Calculated results with some random noise added

{"formula": "SnO", "sg": "P4/nmm", "case": "Ge migration by the interstitial mechanism, tetragonal, charge 0", "xc": "approximate HSE06", "migration barrier (within the (0 0 1) plane) [eV]": 1.19}
{"formula": "cubic Y2O3", "sg": "Ia-3", "case": "Hf on Y's site next to Si on Y's site", "xc": "approximate HSE06", "transition level above valence band (0/-1) [eV]": 5.18}